| compound | space group | method | remark | result |
|---|---|---|---|---|
| WIr on AlP(001) | - | ML-r2SCAN with HSE06 band edges | this method failed a lab check | Φ_Bn 0.73 eV |
| Mo/6H-SiC(000-1) | - | ML-r2SCAN with HSE06 band edges | this method failed a lab check | Φ_Bn 1.11 eV |
| Na2Ba4Ge7Sb2O24 | P-1, triclinic | ML-r2SCAN | - | E_form -2.19 eV atom⁻¹ |
| TaN(100) [Fm-3m]/CdZnPt2(100) [P-4m2] [zincblende (110)], lattice match 2 | - | ML-r2SCAN+rVV10 | this method failed a lab check | work of separation W_sep 2.39 J/m2 |